- monoclinic Sr2Ir6Sb [C2/m, monoclinic]: ML-r2SCAN energy of formation -0.32 eV per atom
- cubic magnesium gallium oxide (MgGa2O4) [Fd-3m, cubic]: ML-HSE06 energy of formation -2.24 eV per atom
- triclinic AlAsO4·H2O [P-1, triclinic]: ML-PBEsol energy of formation -1.72 eV per atom
- Y5Cd4Al [Fddd]: ML-r2SCAN energy of formation -0.40 eV per atom
- monoclinic CsRbAgH3 [C2/c, monoclinic]: ML-r2SCAN energy of formation -0.18 eV per atom
- rhombohedral Sc2Ag2Zn15 [R-3m, rhombohedral]: ML-r2SCAN energy of formation -0.20 eV per atom
- monoclinic Sc2MgGeP4 [Pm, monoclinic]: ML-r2SCAN energy of formation -0.93 eV per atom
- triclinic Mg2ZrO4 [P1, triclinic]: ML-r²SCAN+U energy of formation -3.30 eV per atom
- monoclinic TlLu7Ta8O32 [C2, monoclinic]: ML-r²SCANh energy of formation -3.40 eV per atom
- orthorhombic Pb8Si7SnO32 [Fmm2, orthorhombic]: ML-HSE06 energy of formation -1.66 eV per atom
- rhombohedral LiGdSeS [R3m, rhombohedral]: ML-r2SCAN energy of formation -2.00 eV per atom
- tetragonal Mg4RhZn [P4/mmm, tetragonal]: ML-r2SCAN energy of formation -0.23 eV per atom